Estimates for ideal, clean interfaces

formula & functional & remark & work of separation [J/m²] \\
\hline
MoB2(01-12) [R-3m] with a LaNi2(110) [Fd-3m] overlayer & ML-r2SCAN+rVV10 & - & 3.72 \\
Mg2Ge(111) [Fm-3m] with an AlInP2(100) [P-4m2] [zincblende (110)] overlayer & ML-r2SCAN+rVV10 & - & 0.88 \\
Ti2GaC(0001) [P63/mmc] with a TaN(100) [Fm-3m] overlayer & ML-r2SCAN+rVV10 & - & 4.16 \\
Pm-3m Ca3SnO(100) on P21/c La2SiO5(10-1) & ML-r2SCAN+rVV10 & - & 0.83 \\
TaMoN(001) [P4/nmm] with a ScAl3(110) [Pm-3m] overlayer & ML-r2SCAN+rVV10 & - & 1.74 \\
CdSnAs2(110) [I-42d] with a LaMg2(110) [Fd-3m] overlayer & ML-r2SCAN+rVV10 & this method failed a lab check: work of separation & 2.13 \\
Ti3Al(10-10) [P63/mmc] with a TaSb2(20-1) [C2/m] overlayer & ML-r2SCAN+rVV10 & - & 3.03 \\
Pmmn Cu3Sn(100) on P63/mmc Zn(0001) & ML-r2SCAN+rVV10 & - & 1.58 \\
R3m GeTe(11-20) on R-3m RbDyO2(10-14) & ML-r2SCAN+rVV10 & - & 0.49 \\
CuAu(101)/Ta-terminated tungsten carbide-structured TaN(10−11) & ML-r2SCAN+rVV10 & this method has passed no lab check, and failed one on pairs that react & 3.51 \\
RbHgF3(110) [Pm-3m] with a CuAlSe2(110) [I-42d] overlayer & ML-r2SCAN+rVV10 & - & 1.38 \\
TaSb2(001) [C2/m] with a NiAs(10-10) [P63/mmc] overlayer & ML-r2SCAN+rVV10 & - & 2.5 \\
Pm-3m NdCd(110) on Cmcm BaZnOS(110) & ML-r2SCAN+rVV10 & this method failed a lab check: work of separation & 2.14 \\
Fd-3m TiW(111) [bcc (111)] on Fm-3m Co2MnAl(110) & ML-r2SCAN+rVV10 & - & 4.18 \\
AgAlTe2(110) [I-42d] with a Te(10-10) [P3121] overlayer & ML-r2SCAN+rVV10 & - & 0.4 \\
KH(100) [Fm-3m] with a Mg(10-11) [P63/mmc] overlayer & ML-r2SCAN+rVV10 & this method failed a lab check: work of separation & 0.41 \\
Pm-3m SmRh(110) on Pm-3m Ca3SnO(110) & ML-r2SCAN+rVV10 & this method failed a lab check: work of separation & 1.34 \\
YOF(0001) [R-3m] with a Cu3PSe4(010) [Pmn21] overlayer & ML-r2SCAN+rVV10 & - & 0.34 \\
HfSe3(10-1) [P21/m] with a Ca2Nb2O7(110) [Fd-3m] overlayer & ML-r2SCAN+rVV10 & - & 0.68 \\
Cu2CdGeTe4(001) [I-42m] with a Cu3TaTe4(100) [P-43m] overlayer & ML-r2SCAN+rVV10 & - & 0.79 \\
Ni3S2(10-11) [R32] with a NdCd(110) [Pm-3m] overlayer & ML-r2SCAN+rVV10 & - & 2.33 \\
Ba3W2O9(01-12) [R-3c] with a K(110) [Im-3m] overlayer & ML-r2SCAN+rVV10 & this method failed a lab check: work of separation & 0.61 \\
LaTe(100) [Fm-3m] with a LaMg(100) [Pm-3m] overlayer & ML-r2SCAN+rVV10 & - & 1.05 \\
P6/mmm TaB2(0001) on P63/mmc LiO(10-12) & ML-r2SCAN+rVV10 & this method failed a lab check: work of separation & 7.28 \\
P4/mmm TiAl(110) on P63/mmc Ti2AlN(10-10) & ML-r2SCAN+rVV10 & - & 2.28 \\
BN(111)B [F-43m] with a Ta3AlC2(0001) [P63/mmc] overlayer & ML-r2SCAN+rVV10 & this method failed a lab check: work of separation & 3.22 \\
Na(110)/RuB2(210) & ML-r2SCAN+rVV10 & this method has passed no lab check, and failed one on pairs that react & 1.76 \\
Ta2Si(211) [I4/mcm] with a WB(001) [I41/amd] overlayer & ML-r2SCAN+rVV10 & - & 4.72 \\
Mo(110)/NaF(001) & ML-r2SCAN+rVV10 & this method failed a lab check: a work of adhesion's change between two substrates & 0.36 \\
Cu2S(101) [P43212] with a ThOS(001) [P4/nmm] overlayer & ML-r2SCAN+rVV10 & - & 0.8 \\
KCuO2(010) [Cmcm] with a MgBe2N2(10-11) [P-3m1] overlayer & ML-r2SCAN+rVV10 & - & 0.78 \\
Hf(0001) [P63/mmc] with a K(111) [Im-3m] overlayer & ML-r2SCAN+rVV10 & - & 1.02 \\